Properties predicted by machine learning for possibly hypothetical materials (not simulated directly).

When the junction between MgSSe (Se content 81.25%) and InAlP (In content 68.75%), strained to InP (001) is calculated with ML-HSE06 + SOC (remark: this method failed a lab check), the hole barrier from the first layer into the second is -1.37 eV.
When the junction between GaSb and InAlP (In content 75%), strained to InAs (001) is calculated with ML-HSE06 + SOC (remark: this method failed a lab check), the hole barrier from the first layer into the second is 0.90 eV.
When AlAs0.0625Sb0.9375/In0.375Al0.625Sb on In0.25Al0.75Sb(001) is calculated with ML-HSE06 + SOC (remark: this method failed a lab check), the hole barrier from the first layer into the second is -0.14 eV.
When the junction between AlGaAs (Al content 75%) and SiGe (Ge content 53.125%), strained to Ge (001) is calculated with ML-HSE06 + SOC (remark: this method failed a lab check), the hole barrier from the first layer into the second is -0.70 eV.
We ran ML-HSE06 + SOC on the junction between In₀.₉₃₇₅Al₀.₀₆₂₅As₀.₉₃₇₅Sb₀.₀₆₂₅ and In₀.₂₅Al₀.₇₅As₀.₃₇₅Sb₀.₆₂₅, strained to InAs (001) (remark: this method failed a lab check) and found that its hole barrier from the first layer into the second is -0.10 eV.
We ran ML-HSE06 + SOC on the junction between AlGaAs (Al content 75%) and GaAs, strained to In₀.₂₅Ga₀.₇₅P (001) (remark: this method failed a lab check) and found that its hole barrier from the first layer into the second is -0.44 eV.
When the junction between Hg₀.₃₁₂₅Zn₀.₅Mg₀.₁₈₇₅Se and In₀.₄₃₇₅Ga₀.₅₆₂₅As₀.₇₅Sb₀.₂₅, strained to GaAs₀.₅Sb₀.₅ (001) is calculated with ML-HSE06 + SOC (remark: this method failed a lab check), the hole barrier from the first layer into the second is -1.01 eV.
When the junction between AlGaP (Al content 25%) and GaAsP (P content 50%), strained to GaAs₀.₁₂₅P₀.₈₇₅ (001) is calculated with ML-HSE06 + SOC (remark: this method failed a lab check), the hole barrier from the first layer into the second is -0.52 eV.
We ran ML-HSE06 + SOC on the junction between In₀.₁₂₅Al₀.₁₂₅Ga₀.₇₅As₀.₄₃₇₅Sb₀.₅₆₂₅ and In₀.₁₂₅Al₀.₆₈₇₅Ga₀.₁₈₇₅As₀.₃₁₂₅P₀.₆₈₇₅, strained to InP (001) (remark: this method failed a lab check) and found that its hole barrier from the first layer into the second is 0.85 eV.
We ran ML-HSE06 + SOC on the junction between Al₀.₁₈₇₅Ga₀.₈₁₂₅As₀.₇₅P₀.₂₅ and Al₀.₈₇₅Ga₀.₁₂₅As₀.₉₃₇₅P₀.₀₆₂₅, strained to Si₀.₇₅Ge₀.₂₅ (001) (remark: this method failed a lab check) and found that its hole barrier from the first layer into the second is 0.31 eV.
When the junction between MgS₀.₄₃₇₅Se₀.₅Te₀.₀₆₂₅ and ZnCdS (Zn content 6.25%), strained to Zn₀.₀₆₂₅Cd₀.₉₃₇₅S (001) is calculated with ML-HSE06 + SOC (remark: this method failed a lab check), the hole barrier from the first layer into the second is 0.05 eV.
We ran ML-HSE06 + SOC on the junction between GaSb and Hg₀.₁₈₇₅Mg₀.₈₁₂₅Se₀.₆₈₇₅Te₀.₃₁₂₅, strained to GaSb (001) (remark: this method failed a lab check) and found that its hole barrier from the first layer into the second is 1.48 eV.
We ran ML-HSE06 + SOC on the junction between In₀.₁₂₅Al₀.₆₈₇₅Ga₀.₁₈₇₅As and Al₀.₄₃₇₅Ga₀.₅₆₂₅As₀.₆₂₅Sb₀.₃₇₅, strained to GaAs (001) (remark: this method failed a lab check) and found that its hole barrier from the first layer into the second is -0.70 eV.
We ran ML-HSE06 + SOC on the junction between In₀.₂₅Al₀.₆₈₇₅Ga₀.₀₆₂₅N and GaN, strained to GaN (0001) (remark: this method failed a lab check) and found that its hole barrier from the first layer into the second is -0.15 eV.
When the junction between In₀.₆₂₅Al₀.₃₇₅As₀.₅P₀.₅ and InAlAs (In content 56.25%), strained to In₀.₁₂₅Al₀.₈₇₅Sb (001) is calculated with ML-HSE06 + SOC (remark: this method failed a lab check), the hole barrier from the first layer into the second is -0.07 eV.
When the junction between SiGe (Ge content 3.125%) and SiGe (Ge content 25%), strained to Ge (001) is calculated with ML-HSE06 + SOC (remark: this method failed a lab check), the hole barrier from the first layer into the second is -0.10 eV.